ML-r2SCAN+rVV10 predicts that Tl2SnIBrCl2 (I4mm) has a conduction-band effective mass of 0.33 m0.